Within ML-r2SCAN, Ca<sub>2</sub>AuGa<sub>3</sub> (Cm) is found to have a θ<sub>D</sub> of 290 K.
Al<sub>3</sub>GaSi<sub>2</sub>Pt<sub>4</sub>Au<sub>3</sub> (I-42m) was studied in ML-r2SCAN, where its θ<sub>D</sub> equals 245 K.
Within ML-r2SCAN, MnNiZr<sub>3</sub> (Cmcm) is found to have a θ<sub>D</sub> of 307 K.
Within ML-r2SCAN, BaAl<sub>2</sub>VInPt (I4mm) is found to have a θ<sub>D</sub> of 267 K.
Within ML-r2SCAN, MgZrCo<sub>2</sub> (P4/mmm) is found to have a θ<sub>D</sub> of 433 K.
Within ML-r2SCAN, ordered Sr<sub>2</sub>LaMg<sub>0.5</sub>Zn<sub>0.5</sub> (I4/m) is found to have a θ<sub>D</sub> of 174 K.
Within ML-r2SCAN, Y<sub>4</sub>CoSn (C2/c) is found to have a θ<sub>D</sub> of 232 K.
Within ML-r2SCAN, Y<sub>16</sub>TiMo<sub>15</sub>O<sub>48</sub> (P-1) is found to have a θ<sub>D</sub> of 496 K.
Within ML-r2SCAN, MnPtCuZn (F-43m) is found to have a θ<sub>D</sub> of 260 K.
Within ML-r2SCAN, Ba<sub>3</sub>SeO<sub>6</sub> (P2<sub>1</sub>/c) is found to have a θ<sub>D</sub> of 296 K.
Lu3Sc4Zn4BiO16 (P21/c) was studied in ML-r2SCAN, where its θ<sub>D</sub> equals 454 K.
V<sub>7</sub>Mn (I4/mmm) was studied in ML-r2SCAN, where its θ<sub>D</sub> equals 344 K.